Estimates, from a fitted model

For each compound: ML-estimated volume per atom [Å³/atom]; ML-estimated Debye temperature θ_D [K]; ML-estimated bulk modulus [GPa]; ML-estimated formation enthalpy [eV/atom]; ML-estimated room-temperature thermal conductivity [W/(m K)]
Mg$_6$NbSb$_2$H$_7$N$_6$, 13.7 350 38.7 -0.56 4.0
HfB1.7Ge0.3, 11.1 550 217 -0.95 31
tantalum cobalt boride Ta$_7$Co$_3$B$_8$, 10.8 560 298 -0.73 25
H$_2$C$_6$SIF$_2$, 15.3 180 9.1 -0.18 2.0
BaLi$_2$Cr$_2$H$_4$O$_{10}$, 11.5 350 35.8 -1.82 1.7
Lu$_2$Si$_2$Se$_7$, 26 210 43.6 -1.21 1.8
Si5H6C4O2Cl10, 20 200 8.8 -0.96 2.2
Cd$_{0.1}$Ba$_{1.9}$DyNbCe$_{0.018}$O$_{6.04}$, 15.0 420 144 -3.38 2.3
LiCs$_3$(IrO$_3$)$_2$, 18.6 200 42.2 -1.39 1.5
Sr$_4$NdB$_3$O$_{10}$, 14.0 400 85 -3.23 1.4
lanthanum tungsten sulfide La$_{0.95}$W$_{0.05}$S$_2$, 23 290 71 -2.08 1.4
SnBr$_4$·2H$_2$O, 19.4 160 11.6 -0.91 1.0
GaFe$_7$Sb$_{10}$H$_9$O$_{20}$, 14.4 280 47.0 -1.21 1.7